Rough figures, taken from calculations and perturbed at random

Formula; Space group; System; Method; Remark; Result
HfZrO4; Pc; lanthanum–lanthanum complex (La_Zr–La_Zr), an ordered alloy; approximate DFT-HSE06; "La_Zr–La_Zr(0) has rearranged away from the named sites; the host may rearrange around La_Zr–La_Zr(0)"; binding energy Eb (positive if bound) for neutral pair from neutral constituents 0.98 eV
ferroelectric orthorhombic HfO2; -; vacancy–scandium complex (V_O–Sc_Hf); approximate DFT-HSE06; -; binding energy Eb (positive if bound) for Sc_Hf^{-} + V_O^{2-} → (Sc_Hf–V_O)^{3-} -0.05 eV
Si; -; tellurium–sulfur complex (Te_Si–S_Si); approximate DFT-HSE06; -; binding energy Eb (positive if bound) for S_Si^{0} + Te_Si^{+} → (S_Si–Te_Si)^{+} 1.92 eV
GaN; -; lithium–indium complex (Li_i–In_Ga); approximate DFT-HSE06; -; binding energy Eb (positive if bound) for EF = Ev + Eg/2 -0.01 eV